Machine-learning estimates, not calculations

According to estimated r²SCAN+rVV10, Fm-3m Co(110) on P-3m1 Nd2O2Se(0001) (remark: this method failed a lab check: work of separation) has a work of interfacial separation of 1.73 J/m2.

According to estimated r²SCAN+rVV10, Sn(100) on SiO2(101) (α-cristobalite structure) (remark: this method failed a lab check: a work of adhesion's change between two substrates) has a work of separation (WoS) of 0.26 J/m2.

At the estimated r²SCAN+rVV10 level, a VTc(110) [Pm-3m]/V2C(111) [Pbcn] stack shows a work of interfacial separation of 4.9 J/m2.

At the estimated r²SCAN+rVV10 level, Zn(0001) on SiO2(111) (α-cristobalite structure) (remark: this method failed a lab check: a work of adhesion's change between two substrates) shows a work of separation (WoS) of 0.35 J/m2.

According to estimated r²SCAN+rVV10, a LaZn(111) [Pm-3m]/ZrRu(100) [Pm-3m] stack has a work of interfacial separation of 3.85 J/m2.

According to estimated r²SCAN+rVV10, a GeO2(110) [P4_2/mnm]/Ba2ZrO4(001) [I4/mmm] stack has a work of interfacial separation of 0.92 J/m2.

At the estimated r²SCAN+rVV10 level, a Ni3B(010) [Pnma]/BaI2(100) [Pnma] stack (remark: this method failed a lab check: work of separation) shows a work of interfacial separation of 0.99 J/m2.

According to estimated r²SCAN+rVV10, a LaRh(010) [Cmcm]/NbRh3(111) [Pm-3m] stack has a work of interfacial separation of 2.91 J/m2.